molybdenum diboride (011̄2)/tetraindium triselenide (010) Schottky contact; ML-r2SCAN+rVV10 with HSE06 band edges (remark: this method failed a lab check); φBn: 0.1 eV
amorphous Fe₆₃Co₁₄Nb₁₂P₁₁ alloy; ML-DFT-r2SCAN (remark: a learned potential made the glass); formation energy relative to the pure elements: 0.0 eV/atom